Machine-learning estimates, not calculations

crystal & functional & remark & work of separation [J/m²] \\
\hline
CoPt(100) (P4/mmm)/InGaZnO4(11-20) (R3m) interface & surrogate r²SCAN+rVV10 & this method failed a lab check: work of separation & 1.9 \\
Pm-3m HoMg(100) on I4/mmm ZrH2(112) & surrogate r²SCAN+rVV10 & - & 2.3 \\
Ni3N(10-11) (P6322)/MoP(10-11) (P-6m2) interface & surrogate r²SCAN+rVV10 & - & 4.9 \\
ZrO2(001) (P42/nmc)/NaI(100) (Fm-3m) interface & surrogate r²SCAN+rVV10 & - & 0.3 \\
V8N(110) (P42/mnm)/Cs2P3(111) (Fmmm) interface & surrogate r²SCAN+rVV10 & this method failed a lab check: work of separation & 1.1 \\
CoSi(110) (P213)/ZnGeP2(110) (I-42d) interface & surrogate r²SCAN+rVV10 & this method failed a lab check: work of separation & 1.7 \\
TaN(11-20) (P-62m)/NaScO2(10-14) (R-3m) interface & surrogate r²SCAN+rVV10 & this method failed a lab check: work of separation & 0.6 \\
In(110) (I4/mmm)/Pd2Si(0001) (P-62m) interface & surrogate r²SCAN+rVV10 & - & 2.2 \\
Pnma Sr2Si(001) on Fm-3m SrS(100) & surrogate r²SCAN+rVV10 & - & 0.6 \\
ScRh3(100) (Pm-3m)/La(0001) (P63/mmc) interface & surrogate r²SCAN+rVV10 & - & 4.3 \\
BaCu2Se2(001) (Pnma)/CeO2(111) (Fm-3m) interface & surrogate r²SCAN+rVV10 & - & 0.8 \\
MoO2(100) (P21/c)/WC(10-10) (P-6m2) interface & surrogate r²SCAN+rVV10 & - & 2.1 \\